hexagonal W₃BeS₇ in #173 was studied in ML-r2SCANh, of the electrons alone, at long wavelengths, where its real part of the refractive index equals 3.0.